Surrogate-model predictions for materials that may not exist (not simulated directly):

crystal, space group, case, functional, remark, result
CsTi6O4N4, Pmmn, -, ML-r²SCAN, -, shear modulus 52 GPa
GdAgGe, P-62m, -, ML-r²SCAN, -, formation energy per atom -0.68 eV per atom
amorphous Si66Ti18Co10La6 oxide, -, -, ML-r²SCAN+rVV10, a learned potential made the glass, tensile modulus 65 GPa
CoSi2(111)/1L-MoSSe (S side down) junction, -, -, ML-r²SCAN+rVV10 with HSE06 band edges, this method failed a lab check, Schottky barrier to the conduction band 0.77 eV
Ag4MgF6, P4/mnc, Ag vacancy, ML-r²SCAN with HSE06 band edges, further charges may be stable, transition level ε(0/1-) measured from the VBM 1.25 eV
junction between KTaO3 and LaScO3 grown on GdScO3(001), -, -, an ML model of a dielectric-dependent hybrid + SOC, this method failed a lab check, conduction band offset Ec(LaScO3) − Ec(KTaO3) 2.60 eV
Nb3Ga contact to Ge(001), -, -, ML-r²SCAN with HSE06 band edges, this method failed a lab check, Schottky barrier to the conduction band 0.49 eV
a-Al0.7Zr0.3O1.2P0.3 on top of 4H-SiC, -, -, ML-r²SCAN with hybrid band edges, a learned potential made the glass; this method failed a lab check, electron injection barrier 0.70 eV
BeAg2GePb3S7, "I-4, tetragonal", -, "ML-r²SCAN+rVV10, quasi-harmonic to first order", -, mean linear thermal expansion coefficient at 300 K from r2SCAN 12.7 ×10⁻⁶ K⁻¹
AuSb2 contact to diamond(111), -, -, ML-r²SCAN with HSE06 band edges, this method failed a lab check, Schottky barrier to the conduction band 4.05 eV
"SiO2-ZrO2 glass (43 mol% ZrO2, balance SiO2)", -, -, ML-r²SCAN with HSE06's shift, a learned potential made the glass; this method failed a lab check, predicted Tauc optical gap 5.68 eV
monolayer PbI2 on CuZn(110), -, -, ML-r²SCAN+rVV10, -, unrelaxed work of adhesion 0.27 J/m^2